Surrogate-model predictions

| compound | symmetry | case | theory | remark | result |
|---|---|---|---|---|---|
| wurtzite AlN | - | Ga on N's site next to interstitial Fe | ML-HSE06 | - | binding energy (positive if they attract) (between neutral defects) 1.54 eV |
| Si | - | Sc_Si–V_Si pair with charge 0, diamond-cubic | surrogate r2SCAN | - | hopping barrier for long-range diffusion 2.22 eV |
| α-Al2O3 | - | Ba on Al's site next to Si on O's site | ML-estimated HSE06 | - | complex binding energy with E_F at mid-gap 1.32 eV |
| HfZrO4 | Pc | B_Zr-Fe_Hf complex, an ordered alloy | surrogate HSE06 | - | fixed-charge binding energy for B_Zr(-1) + Fe_Hf(-1) → B_Zr–Fe_Hf(-2) 0.11 eV |
| β-Ga2O3 | - | C on Ga's site next to Ca on Ga's site | ML-HSE06 | shallow levels aren't counted | location of ε(+1/0) above the valence band edge 0.97 eV |
| bixbyite Sc2O3 | - | diffusing Cl interstitials with charge +3 | ML-predicted HSE06 | - | migration barrier 2.1 eV |
| wurtzite ZnO | - | Ag on Zn's site next to C on O's site | ML-predicted HSE06 | shallow levels aren't counted | ε(+3/+1) referenced to the valence band edge 1.23 eV |
| rock-salt MgO | - | K_Mg-Ti_Mg complex | surrogate HSE06 | - | association energy for K_Mg(0) + Ti_Mg(+2) → K_Mg–Ti_Mg(+2) 0.45 eV |
| ZrO2 | P21/c | Ni_Zr–V_Zr complex with charge +2, monoclinic | ML-predicted r2SCAN | - | rate-limiting migration barrier 2.95 eV |
| SiC | P63mc | Fe on interstitial sites [+1], 4H | surrogate r2SCAN | - | kinetic barrier to long-range diffusion 2.35 eV |
| GeO2 | - | interstitially diffusing Cd carrying total charge 0, α-quartz | ML-estimated HSE06 | - | migration enthalpy 0.43 eV |
| anatase TiO2 | - | W(i) [+2] | ML-estimated r2SCAN | - | migration energy 1.86 eV |
| monoclinic HfO2 | - | N_O-N_i complex | ML-HSE06 | - | binding energy in the neutral charge state 2.47 eV |
| α-quartz SiO2 | - | Li on Si's site next to N on O's site | ML-predicted HSE06 | - | complex binding energy for total charge 0 3.64 eV |
| wurtzite GaN | - | nearest-neighbour pair of In substituting for Ga and the V_N defect | estimated HSE06 | shallow levels aren't counted | transition level below conduction band (0/-1) 0.01 eV |
| cubic InP | F-43m | complex of Li substituting for In and a H_i interstitial | ML-predicted HSE06 | - | binding energy (positive if they attract) (Li_In(-2) + H_i(+1) → Li_In–H_i(-1)) 1.38 eV |
| diamond-cubic Ge | - | Bi_Ge-Te_Ge complex | ML-predicted HSE06 | shallow levels aren't counted | +3/+1 ionization level above the VBM 0.24 eV |
| InGaZnO4 | P2/m | complex of a Ga atom occupying a Zn site and a Se_O substitution, an ordered alloy | ML-predicted HSE06 | - | binding energy for Ga_Zn(+1) + Se_O(+2) → Ga_Zn–Se_O(+3) -0.93 eV |